ML-r2SCAN+rVV10 predicts that C2/m NbTe2(20-1) on R-3c NaNO3(10-14) (remark: this method failed a lab check) has a work of separation W_sep of 0.20 J/m^2.
ML-r2SCAN+rVV10 predicts that Pnma Ni2Ge(001) on Im-3m Mo(111), fit 2 (remark: this method failed a lab check) has a work of separation W_sep of 4.57 J/m^2.
ML-r2SCAN+rVV10 gives Cmce Ga(111) on 4H SiC(0001)B, fit 2 (remark: this method failed a lab check) a work of separation W_sep of 3.33 J/m^2.
ML-r2SCAN+rVV10 gives Pm-3m TlBr(110) on P4_2/mnm TiO2(110) (remark: this method failed a lab check) a work of separation W_sep of 0.44 J/m^2.
ML-r2SCAN+rVV10 predicts that I-42m Cu2ZnGeS4(001) on C2/m BiS2(10-1) (remark: this method failed a lab check) has a work of separation W_sep of 0.64 J/m^2.
ML-r2SCAN+rVV10 gives Pm-3m Ni3Si(110) on R-3m Bi2Se3(0001) (remark: this method failed a lab check) a work of separation W_sep of 2.12 J/m^2.
ML-r2SCAN+rVV10 gives C2/c Lu2SiO5(10-1) on P4_2/mnm MnO2(101) (remark: this method failed a lab check) a work of separation W_sep of 1.58 J/m^2.
ML-r2SCAN+rVV10 gives Fd-3m ZrMo2(110) on I4/mmm Ba2ZrO4(001) (remark: this method failed a lab check) a work of separation W_sep of 1.55 J/m^2.
ML-r2SCAN+rVV10 predicts that R-3m GeSb2Te4(0001) on R-3m BaSiF6(11-20) (remark: this method failed a lab check) has a work of separation W_sep of 0.22 J/m^2.
ML-r2SCAN+rVV10 gives Pm-3m ScAl3(100) on Pmc21 AlGaN2(010) [wurtzite (10-10)] (remark: this method failed a lab check) a work of separation W_sep of 2.43 J/m^2.
ML-r2SCAN+rVV10 predicts that Fm-3m Ag(111) on I-43d Sc4C3(100) (remark: this method failed a lab check) has a work of separation W_sep of 1.79 J/m^2.
ML-r2SCAN+rVV10 gives Fm-3m Rh2P(110) on Fd-3m Ge(110), fit 2 (remark: this method failed a lab check) a work of separation W_sep of 2.70 J/m^2.
ML-r2SCAN+rVV10 predicts that Pnma LaInO3(001) on I-4 Cu2ZnSnS4(100) (remark: this method failed a lab check) has a work of separation W_sep of 1.13 J/m^2.
ML-r2SCAN+rVV10 predicts that P6/mmm MgB2(10-11) on P-3m1 Sm2O2Se(01-11) (remark: this method failed a lab check) has a work of separation W_sep of 1.13 J/m^2.
ML-r2SCAN+rVV10 gives P213 PdGa(110) on I-4 Cu2ZnSnS4(001), fit 3 (remark: this method failed a lab check) a work of separation W_sep of 1.53 J/m^2.
ML-r2SCAN+rVV10 predicts that Cmcm NiB(010) on Fm-3m NdSe(100) (remark: this method failed a lab check) has a work of separation W_sep of 1.82 J/m^2.
ML-r2SCAN+rVV10 gives I4/mmm TiAl3(001) on R-3 ZnSnF6(01-12) (remark: this method failed a lab check) a work of separation W_sep of 2.04 J/m^2.
ML-r2SCAN+rVV10 predicts that P-3m1 Ta2C(0001) on I-42d MgGeSb2(110) (remark: this method failed a lab check) has a work of separation W_sep of 2.90 J/m^2.
ML-r2SCAN+rVV10 gives Pm-3m HoTl(100) on Pm-3m SrMg(100) (remark: this method failed a lab check) a work of separation W_sep of 1.95 J/m^2.
ML-r2SCAN+rVV10 gives Fm-3m SrO(100) on Fm-3m K2SnCl6(100) (remark: this method failed a lab check) a work of separation W_sep of 0.23 J/m^2.
ML-r2SCAN+rVV10 gives P2_12_12_1 BaSiO3(001) on I-42d CuAlS2(110) (remark: this method failed a lab check) a work of separation W_sep of 0.90 J/m^2.
ML-r2SCAN+rVV10 predicts that Fm-3m YB12(111) on R-3m YOF(0001) (remark: this method failed a lab check) has a work of separation W_sep of 0.53 J/m^2.
ML-r2SCAN+rVV10 gives Fm-3m Ba2MgWO6(110) on F-43m ZnSe(110) (remark: this method failed a lab check) a work of separation W_sep of 0.73 J/m^2.
ML-r2SCAN+rVV10 gives Fd-3m CoCr2O4(110) on Fd-3m MgAl2O4(110) (remark: this method failed a lab check) a work of separation W_sep of 4.22 J/m^2.
ML-r2SCAN+rVV10 gives Pnma NiGe(101) on Ia-3 Y2O3(110) (remark: this method failed a lab check) a work of separation W_sep of 1.34 J/m^2.
ML-r2SCAN+rVV10 predicts that I-43m Li3NbO4(110) on R3m BaTiO3(11-20) (remark: this method failed a lab check) has a work of separation W_sep of 0.95 J/m^2.
ML-r2SCAN+rVV10 predicts that Fm-3m CaF2(110) on I-42m Cu2ZnSiTe4(110) (remark: this method failed a lab check) has a work of separation W_sep of 0.41 J/m^2.
ML-r2SCAN+rVV10 gives F-43m CdS(100) on I-42d AgAlSe2(101) (remark: this method failed a lab check) a work of separation W_sep of 0.87 J/m^2.
ML-r2SCAN+rVV10 gives Pm-3m VRh3(111) on R-3m TlErS2(0001) (remark: this method failed a lab check) a work of separation W_sep of 0.88 J/m^2.
ML-r2SCAN+rVV10 predicts that Fm-3m Rh(100) on P-3m1 BaMg2Bi2(0001) (remark: this method failed a lab check) has a work of separation W_sep of 2.65 J/m^2.
ML-r2SCAN+rVV10 gives Pm-3m RuAl(100) on Pnma LaGaO3(110) (remark: this method failed a lab check) a work of separation W_sep of 2.18 J/m^2.
ML-r2SCAN+rVV10 gives Pnma GdGaO3(100) on R32 Ga7Te10(01-12) (remark: this method failed a lab check) a work of separation W_sep of 0.73 J/m^2.